Read every value below as a machine-learned estimate of what the stated method would give, not as a calculation or measurement. Some random noise has been added.

For Bi on Si's site next to Cd on Si's site in diamond cubic Si (Fd-3m), the ML-DFT-HSE06 pair binding energy for neutral pair from neutral constituents (energy cost of separating the pair) is about 1.7 eV.
For the stepwise interstitial binding energy for a single Mn interstitial trapped by a vacancy decorated with four Te on adjacent substitutional sites in Ge (remark: all defects neutral), the ML-DFT-HSE06 value is 1.0 eV.
For reference, the ML-DFT-r2SCAN film-substrate work of separation (including relaxation, with the impurity remaining on the surface where it is more stable) for an interface holding 0.38 ML of H between Cu(111) and Ti-terminated aluminium diboride-structured TiB2(0001) (remark: not checked against measurements) is 2.5 J/m2.
[ML-DFT-HSE06] The pair binding energy (energy released on pairing) for neutral defects for Nb on Ge's site next to P on Ge's site in diamond-cubic Ge (Fd-3m) is 1.41 eV.
For the dopant segregation energy (best interface site relative to the semiconductor interior, negative if the interface is preferred) for Na at an interstitial site at the interface of amorphous Al2O3 on Si(001) (remark: an idealized interface; a learned potential made the glass), the ML-DFT-r2SCAN value is -3.13 eV.
ML-DFT-HSE06 | the complex formed when the O_i defect joins a vacancy decorated with three In on adjacent substitutional sites in diamond cubic Si (#227) | sequential binding energy (energy with which the preformed neutral cluster holds one further neutral interstitial) | about 1.9 eV
We consider an interstitial Cr atom at the interface of Si(001) with an overlayer of Ca (remark: an idealized interface), for which the ML-DFT-r2SCAN segregation energy (best interface site versus semiconductor bulk, negative values favour pile-up) is about -1.69 eV.
In the ML-DFT-r2SCAN description of the S_i defect at the plane of contact between Pt2Si (ThH2 type) and Si(111) (remark: an idealized interface), the segregation energy is -0.8 eV.
Here the relaxed separation energy per unit area for Nb(110) on rock salt-structured TiN(110) with Al at a dose of 1.1e15 cm^-2 where the two meet (remark: this method has passed no lab check, and failed one on pairs that react) is given by ML-r2SCAN+rVV10 as 3.1 J/m2.
Within the ML-DFT-r2SCAN approximation, the segregation energy (energy change on moving the dopant from inside the semiconductor to its most stable interface site) for the N-on-Si substitution where YS (relaxed from COD 1539528) meets Si(111) (remark: an idealized interface) takes the value about -0.8 eV.
